tetragonal ErCuPd3Se7 (space group No. 99); ML-DFT (r2SCAN) (remark: without LO-TO splitting); top zone-centre optical mode: 258 1/cm
monoclinic Nd15ErMo8O48 (space group No. 8); ML-hybrid DFT (HSE06) (remark: 4f levels left out); predicted Eg: 4.44 eV